SrSF₆ [R-3] by ML-DFT (r2SCAN) → static dielectric constant κ 8.9
Pnma TiSi(001)/Fm-3m Cu(111) junction by ML-r²SCAN+rVV10 (remark: this method failed a lab check) → work of separation (WoS) 2.93 J/m²
Fm-3m YSe(100) on Amm2 KNbO₃(100) by ML-r²SCAN+rVV10 with HSE06 band edges (remark: this method failed a lab check) → electron barrier height 0.01 eV
CuNi₂(PO₄)₂ [P-1] by ML-r²SCAN+U and HSE06 → optical dielectric constant 3.19